Machine-learning estimates for known or invented materials (not simulated directly)

With ML-r2SCAN, we obtain for amorphous Hf74Fe26 oxide (remark: a learned potential made the glass) a dielectric constant κ (static) of 18.8.
Calculations on amorphous Si56B30Al14 oxide with ML-r2SCAN (remark: a learned potential made the glass) yield a dielectric constant κ (static) of 3.97.